Learned estimates of DFT results for possibly hypothetical materials (not calculations).

We ran ML-DFT (r2SCAN) on monoclinic Hf9C6Sb2 [C2/m, #12] and found that its B0 is 159 GPa.